{"formula": "Li4Mg3O5", "sg": "R-3m", "xc": "ML-GGA-PBEsol", "E_f [eV/atom]": -2.35}
{"formula": "Pt3Rh2Au4", "sg": "#12", "xc": "ML-r²SCAN+rVV10", "E_f [eV/atom]": 0.05}
{"formula": "Th3AsPN2", "sg": "R-3m", "xc": "ML-r²SCAN", "E_f [eV/atom]": -1.86}
{"formula": "Mn4AlCo6CuSi4", "sg": "P4/mmm", "xc": "ML-r²SCAN", "E_f [eV/atom]": -0.41}
{"formula": "EuMn2Co4As4", "sg": "#139", "xc": "ML-r²SCAN", "E_f [eV/atom]": -0.45}
{"formula": "Sr2InAlO5", "sg": "#14", "xc": "ML-r²SCAN", "E_f [eV/atom]": -2.82}
{"formula": "Ce2Ge2Te3As3Au2", "sg": "#58", "xc": "ML-r²SCAN", "E_f [eV/atom]": -0.66}
{"formula": "NaSrPuCl6", "sg": "#163", "xc": "ML-r²SCAN+U+rVV10", "E_f [eV/atom]": -2.49}